Task: estimate the ML-r²SCAN+rVV10 with HSE06 band edges result for P63/mmc Tc(10-10) on F-43m ScPtSb(110) (remark: this method failed a lab check).
Answer: electron barrier 0.84 eV

Task: estimate the ML-r²SCAN+rVV10 result for Ca2SnSe4 in No. 65 (T = 300 K).
Answer: isotopically pure lattice thermal conductivity 4.5 W/(m K)

Q: What does ML-r²SCAN+rVV10 give for Ba3Ga2As4 in No. 15 (remark: without LO-TO splitting)?
A: The highest zone-center phonon frequency is 240 cm⁻¹.

Task: estimate the ML-DFT-HSE06 result for KSnO2 in No. 14.
Answer: predicted band gap 3.38 eV

Task: estimate the ML-r²SCAN+U result for Fe5(NbO4)4 in No. 2.
Answer: formation energy -2.38 eV per atom

Q: What does ML-BEEF-vdW, on RPBE's structures give for the Hf2I3Te(001) surface in No. 99?
A: The adsorption energy of H by BEEF-vdW is 0.31 eV.

Q: What does ML-DFT-r2SCAN give for GaSbO3 in Cc?
A: The electronic permittivity by r2SCAN is 4.17.

Task: estimate the ML-r²SCAN+rVV10 result for a Rh(111) coating on Mo2N(101) (remark: this method failed a lab check).
Answer: work of separation 4.04 J/m²

Task: estimate the ML-DFT-r2SCAN result for the HfBi4As3(11-20) surface in No. 160.
Answer: surface energy 0.34 J/m²

Q: What does ML-HSE06 with spin–orbit coupling give for In0.125Al0.875As0.25P0.75/AlGaAs (Al content 25%) grown on InP(001) (remark: this method failed a lab check)?
A: The hole barrier from the first layer into the second is -0.54 eV.

Task: estimate the ML-r²SCAN with HSE06 band edges result for a substitutional Y impurity at the Ti site in bismuth pyrotitanate (Bi2Ti2O7) in No. 12 (remark: further charges may be stable).
Answer: transition level above valence band (0/-1) 0.59 eV

Q: What does ML-r²SCAN+rVV10 with HSE06 band edges give for I41/a BaAu2O4(110) on Pnma SrSnO3(001)?
A: The valence offset (film less substrate) is 0.95 eV.

Task: estimate the ML-r²SCAN+rVV10 result for non-crystalline niobium silicon boron oxynitride (Si/(Nb+Si+B) = 0.18, B/(Nb+Si+B) = 0.11, N/(N+O) = 0.36) (remark: a learned potential made the glass).
Answer: density 4.41 g/cm³

Task: estimate the ML-DFT-HSE06 result for ordered Sn0.25Ge0.5Si0.25 in No. 122.
Answer: electronic permittivity 15.1

Task: estimate the ML-r²SCAN with HSE06 band edges result for the LaSn3–Ge(111) interface (remark: this method failed a lab check).
Answer: electron barrier 0.45 eV

Q: What does ML-DFT-r2SCAN give for the Li6HfTi2O9(-111) surface in No. 2?
A: The ionization potential is 5.98 eV.

Task: estimate the ML-r²SCAN+U, with HSE06's ε∞ result for NbAl4FeBi2O12 in No. 15.
Answer: static dielectric constant 22.0

Task: estimate the ML-DFT-r2SCAN result for TaGaMn2 in No. 119.
Answer: shear modulus 72 GPa

Q: What does ML-r²SCAN+U give for the Al3TmO6(101) surface in No. 5 (remark: 4f levels left out)?
A: The ionization potential is 6.79 eV.

Q: What does ML-DFT-r2SCAN give for Ti9Si10B7C in R-3m?
A: The bulk modulus is 185 GPa.

Task: estimate the ML-DFT-r2SCAN result for the MoFeRh6(102) surface in No. 123.
Answer: surface energy 2.61 J/m²

Task: estimate the ML-r²SCAN+U result for Rb2ZnMnF6 in No. 161 (remark: without LO-TO splitting).
Answer: highest zone-center phonon frequency 483 cm⁻¹

Task: estimate the ML-DFT-r2SCAN result for SrBi2Ta2Se9 in No. 139.
Answer: electronic permittivity by r2SCAN 14.9

Task: estimate the ML-r²SCAN+rVV10 result for a Sn(100) coating on MoO2(100) (remark: this method failed a lab check).
Answer: work of separation 0.85 J/m²

Q: What does ML-r²SCAN+rVV10 with HSE06 band edges give for the Al(111)/LaRhO3(100) interface (remark: this method failed a lab check)?
A: The electron barrier is 0.72 eV.

Task: estimate the ML-r²SCAN0 result for CsNa2VO4 in No. 121.
Answer: predicted band gap 6.66 eV

Task: estimate the ML-DFT-r2SCAN result for Zr5Mo4W2C10 in Cm.
Answer: shear modulus 165 GPa

Task: estimate the ML-DFT-r2SCAN result for a neutral vacancy on the Ge sublattice in Er3FeGe3 in No. 63 (at the Ge-rich extreme).
Answer: formation energy 2.41 eV

Task: estimate the ML-DFT-r2SCAN result for the (023) surface of Th4CoIn in Cmc21.
Answer: surface energy 1.12 J/m²

Task: estimate the ML-r²SCAN+rVV10 result for Rb2BaThS4 in P2/m.
Answer: hole mass 1.45 m_e

Task: estimate the ML-r²SCAN+rVV10 result for Ir(100) grown on BiTaO4(010) (remark: this method failed a lab check).
Answer: work of separation 1.03 J/m²

Q: What does ML-HSE06 with spin-orbit coupling where it matters, over all directions give for Ruddlesden-Popper Eu3Ti2O7?
A: The mean electron effective mass is 0.91 electron masses.